According to ML-r2SCAN meta-GGA, Co₈MnHf₃ in R3m has a rms Fermi velocity of 2.30 ×10⁵ m/s.
According to ML-r2SCAN meta-GGA, Pt₁₂Y in I4/mmm has a rms Fermi velocity of 3.39 ×10⁵ m/s.
At the ML-r2SCAN meta-GGA level, Co₃YCaSi₄ in I4₁32 shows a rms Fermi velocity of 3.00 ×10⁵ m/s.
According to ML-r2SCAN meta-GGA, Ni₂GaRh₅Mg₂ in P4/mbm has a rms Fermi velocity of 3.95 ×10⁵ m/s.
According to ML-r2SCAN meta-GGA, Ru₂MnAg in Fm3̄m has a rms Fermi velocity of 3.72 ×10⁵ m/s.
At the ML-r2SCAN meta-GGA level, CaRhAg in Imma shows a rms Fermi velocity of 4.01 ×10⁵ m/s.
According to ML-r2SCAN meta-GGA, IrMnO₄ in Cmmm has a rms Fermi velocity of 2.73 ×10⁵ m/s.
At the ML-r2SCAN meta-GGA level, Al₄LaBa₃ in Pm shows a rms Fermi velocity of 2.44 ×10⁵ m/s.
At the ML-r2SCAN meta-GGA level, Mn₃Ca₄ in R3̄ shows a rms Fermi velocity of 1.89 ×10⁵ m/s.
According to ML-r2SCAN meta-GGA, Al₅Nb₄La₄B₂₀C₆ in Pmn2₁ has a rms Fermi velocity of 4.05 ×10⁵ m/s.
At the ML-r2SCAN meta-GGA level, Cu4W in P21/m shows a rms Fermi velocity of 5.60 ×10⁵ m/s.
According to ML-r2SCAN meta-GGA, VRh3Ir12 in P-6 has a rms Fermi velocity of 4.11 ×10⁵ m/s.
According to ML-r2SCAN meta-GGA, RhZnHfSc in P4mm has a rms Fermi velocity of 4.11 ×10⁵ m/s.
According to ML-r2SCAN meta-GGA, PmMn2Ge2 in I4/mmm has a rms Fermi velocity of 2.40 ×10⁵ m/s.
According to ML-r2SCAN meta-GGA, In₂AuTi in P4/mmm has a rms Fermi velocity of 4.81 ×10⁵ m/s.
According to ML-r2SCAN meta-GGA, Mo2Si in I4/mcm has a rms Fermi velocity of 4.24 ×10⁵ m/s.